About these data: all values are estimated by a machine-learned model of the named method and are neither calculated nor measured. Some random noise has been added.

We report the surrogate r2SCAN segregation energy for substitutional Be on the Si site in the interfacial region of CoSi2 (fluorite type)/Si(111) (remark: an idealized interface) as -1.37 eV.
Modelling a substitutional N atom at the plane of contact between TiPt3 and Si(001) (remark: an idealized interface) with surrogate r2SCAN, one finds that the interfacial segregation energy (energy at the preferred interface site, taking the semiconductor interior as zero) is -1.80 eV.
Surrogate r2SCAN predicts the interfacial segregation energy for Sc at an interstitial site at the SiGe(110) face beneath a layer of TaMoN (remark: an idealized interface) to be -3.4 eV.
Surrogate r2SCAN predicts the minimum segregation energy (interface minus semiconductor interior, at the most favourable site) for substitutional Se at the plane of contact between Sn (white tin) and Ge(001) (remark: an idealized interface) to be -1.8 eV.
With surrogate r2SCAN, the interfacial segregation energy for the Ni interstitial placed at the V3Ge-on-Si(001) interface (remark: an idealized interface) is -1.3 eV.
The table lists the surrogate r2SCAN best-site segregation energy for a single Se atom replacing Si at an interface site in the SrO/SiGe(001) stack (remark: an idealized interface; a learned potential made the glass) as -1.1 eV.
Entry for Ag at an interstitial site at the junction of ZrSi (FeB type) and Ge(001) (remark: an idealized interface): surrogate r2SCAN interface segregation energy (referenced to the dopant inside the semiconductor, negative if the best interface site attracts it) = -2.00 eV.
The segregation energy (energy change on moving the dopant from inside the semiconductor to its most stable interface site) obtained with surrogate r2SCAN for P on the Si sublattice at the junction of Mg and SiGe(110) (remark: an idealized interface) is about -1.3 eV.
The surrogate r2SCAN result for the segregation energy (energy change on moving the dopant from inside the semiconductor to its most stable interface site) of an interface between GdSi and SiGe(110) containing P on the Si sublattice (remark: an idealized interface) is -1.2 eV.
Surrogate r2SCAN segregation energy per dopant atom for an interstitial Mo atom at the boundary between Ge(001) and a film of Ti0.8Zr0.2O2 (remark: an idealized interface; a learned potential made the glass): -1.4 eV.
The surrogate r2SCAN result for the segregation energy per atom (most stable interface position minus a position inside the semiconductor) of a single Cl interstitial at the interface that Ge(001) forms with PtGe2 (remark: an idealized interface) is -1.8 eV.
We consider Ca2In on Ge(110) with Ta at an interstitial site at the interface (remark: an idealized interface), for which the surrogate r2SCAN segregation energy (negative when the best interface site is more stable than a site inside the semiconductor) is -1.6 eV.
